A fitted model's guesses (not first-principles results)

We ran ML-r²SCAN on the (102) surface of CaMgSi (Pnma) and found that its surface energy is 0.97 J m⁻². We ran ML-r²SCAN on the (100) V8C surface (Fm-3m, cubic) and found that its surface energy is 2.78 J m⁻². We ran ML-PBEsol on the (10-12) Ni5CaH7 surface (P63mc, hexagonal) and found that its surface energy is 1.11 J m⁻². When the (131) Zn2MgRb2S4 surface (C2/m, monoclinic) is calculated with ML-r²SCAN+rVV10, the surface energy is 0.45 J m⁻².